We used a machine-learned model to estimate what the named method would give for every value below; these are not calculations or measurements. Some random noise has been added.

Applied to a pair of adjacent defects in orthorhombic Si2N2O comprising the Zn-on-N substitution and one Ni atom in an interstitial position, estimated HSE06 gives the binding energy (cost of moving the two defects far apart, all species neutral) as about 4.5 eV.
The short answer is that the estimated r2SCAN segregation energy (energy change on moving the dopant from inside the semiconductor to its most stable interface site) for a single W interstitial at the Si(111) face beneath a layer of YGe (CrB type) (remark: an idealized interface) is -1.9 eV.
For the defect binding energy (pair and separate parts all uncharged, positive means bound) for C occupying one Ge site directly beside one H atom in place of a host Ge atom in germanium, the estimated HSE06 value is about 0.2 eV.
We report the estimated r2SCAN+rVV10 work of separation (relaxed, with the impurity staying on whichever surface gives the lower energy) for Pt(111) deposited over 0.47 ML of N on monoclinic tungsten trioxide-type WO3(001) (remark: this method failed a lab check: a work of adhesion's change between two substrates) as 0.28 J/m².
In estimated r2SCAN+rVV10, the film-substrate work of separation (including relaxation, with the impurity remaining on the surface where it is more stable) associated with a layer of Cu(111) on a substrate of rhombohedral trifluoride-type AlF3(01-12) with an amount of B equivalent to 0.38 ML sandwiched between them (remark: this method failed a lab check: a work of adhesion's change between two substrates) is 0.4 J/m².
If estimated r2SCAN is used for the Cu(111)/Sc-ended ScB2(0001) (aluminium diboride structure) interface after the addition of a sheet density of 2.6e14 C atoms per cm² (remark: not checked against measurements), the resulting relaxed separation energy per unit area is 3.5 J/m2.
For a defect pair in germanium with Si on a host lattice site next to Ga substituting for Ge, the defect-pair binding energy (all species neutral, positive for attraction) at the estimated HSE06 level of theory is 0.00 eV.
This section concerns the 1NN complex of substitutional Cl on the O site with one S atom in an interstitial position in Cu2O (Pn-3m), whose binding energy (cost of moving the two defects far apart, all species neutral) in estimated HSE06 is about 2.3 eV.
For a complex of In at a site normally held by La and one Zr atom in an interstitial position at nearest-neighbour separation in rhombohedral LaAlO3, the estimated HSE06 binding energy (separated minus paired, all defects neutral) is 5.11 eV.
We report the estimated HSE06 pair dissociation energy (energy needed to split the neutral pair into isolated neutral defects) for a single vanadium interstitial as a nearest neighbour of Mo substituting for Zn in zinc-blende ZnS as 2.6 eV.
